Sr(111) on HfC(110) (rock salt structure) / ML-r2SCAN+rVV10 (remark: this method failed a lab check) / W_sep 2.71 J/m2
junction between Ba0.5Pb0.5HfO3 and La0.5Y0.5ScO3, (001) orientation, at the in-plane lattice constant of BaSn0.25Ge0.75O3 / an ML model of a dielectric-dependent hybrid + SOC (remark: this method failed a lab check) / CBO (second layer relative to the first layer) 1.86 eV
rhombohedral ZnSnF6(11-20)/BaPtO3(100) (Amm2) interface, lattice match 2 / ML-r2SCAN+rVV10 with HSE06 band edges / VBO (film relative to the substrate) -4.07 eV
tetragonal TaP(001) contact to 2H-AgAlO2(10-10) / ML-r2SCAN+rVV10 with HSE06 band edges (remark: this method failed a lab check) / n-type barrier height 0.88 eV
Gd2PI2 (P-3m1) / ML-r2SCAN+rVV10 / formation energy from the elements -1.73 eV atom⁻¹
junction between In0.4375Ga0.5625P0.1875Sb0.8125 and In0.625Ga0.375As0.6875Sb0.3125, (001) orientation, at the in-plane lattice constant of GaSb / ML-HSE06 + SOC (remark: this method failed a lab check) / CBO (second layer relative to the first layer) -0.49 eV
K2PaCl7(001) (No. 15), from the bulk band edges / ML-r²SCAN / IP 7.70 eV
ordered Ba0.4Sr0.6O(01-12) (No. 164) / ML-r²SCAN / surface energy per unit area 0.53 J/m2
amorphous Co0.61B0.26Nb0.13 / ML-r²SCAN (remark: a learned potential made the glass) / formation energy per atom -0.06 eV atom⁻¹
AgRe on amorphous Al2O3 / ML-r²SCAN (remark: a learned potential made the glass) / W_sep (unrelaxed) 0.61 J/m2
Ge (R-3m), dilute Mn solute / ML-r2SCAN+rVV10 / solution energy referenced to the solute's elemental chemical potential 1.11 eV
junction between Si0.96875Ge0.03125 and In0.1875Al0.8125As, (110) orientation, at the in-plane lattice constant of Si0.25Ge0.75 / ML-HSE06 + SOC (remark: this method failed a lab check) / VBO (first layer relative to the second layer) 0.17 eV